Wherever a method is named below, the value is a machine-learned estimate of what it would give, not a calculation or measurement. Some random noise has been added.

For the AuGa/Ge(110) interface with the Ru interstitial (remark: an idealized interface), the bulk-to-interface transfer energy (dopant energy at the best interface site minus that in the semiconductor) expected from ML-predicted DFT (r2SCAN) is about -1.3 eV.
According to ML-predicted DFT (r2SCAN), the segregation energy (dopant energy at the best interface site minus that inside the semiconductor) for a single Ru interstitial in the interfacial region of a-TiZrO4/Ge(001) (remark: an idealized interface; a learned potential made the glass) equals -1.1 eV.
Our ML-predicted hybrid DFT (HSE06) estimate of the complex binding energy for neutral pair from neutral constituents (isolated defects minus complex) for interstitial F next to interstitial Ni in zinc-blende GaSb (F-43m) is 0.59 eV.
For the K(110)/MoC(10-11) (tungsten carbide structure) interface after the addition of Mg at a coverage of 2.17 ML (remark: this method has passed no lab check, and failed one on pairs that react), the ML-predicted r2SCAN+rVV10 work of separation (relaxed separated slabs minus the joined interface, per unit area, with the impurity on its preferred side) is 0.9 J m⁻².
Question: For the (Sb_Si + Zr_Si) complex in zinc-blende SiGe (an ordered alloy), what is the pairing energy for neutral pair from neutral constituents (positive if bound) in ML-predicted hybrid DFT (HSE06)? Answer: 0.70 eV.
Our ML-predicted hybrid DFT (HSE06) estimate of the binding energy of the complex for neutral pair from neutral constituents (> 0 is attractive) for a vacancy of S next to interstitial Zr in 2H-MoS2 (P63/mmc) is 2.5 eV.
For the impurity-modified work of separation of a film of Ni(001) on MgTiO3(10-14) (ilmenite structure) with Si at an areal density of 10.7 nm^-2 at the interface (remark: not checked against measurements), ML-predicted DFT (r2SCAN) yields 1.3 J m⁻².
